ML-r2SCAN+rVV10 predicts that amorphous Si69Zr19B12 oxide (remark: a learned potential made the glass) has a mass density of 2.70 g/cm3.